crystal, symmetry, method, B/G
CoTiIrAl, F-43m, ML-DFT-r2SCAN, 1.98
Ca2ZrF8, P-1, ML-DFT-r2SCAN, 2.21
BaMg2, P63/mmc, ML-DFT-r2SCAN, 1.67
Y4Ho3In15Pt2, Cmce, ML-DFT-r2SCAN, 1.88
CaYNi2P2, P-3m1, ML-DFT-r2SCAN, 1.86
Bi2Ge2O7, Fd-3m, ML-DFT-r2SCAN, 2.16
TlScSe4, P4/nbm, ML-DFT-r2SCAN, 1.89
Hf2O5, C2/m, ML-DFT-r2SCAN, 3.03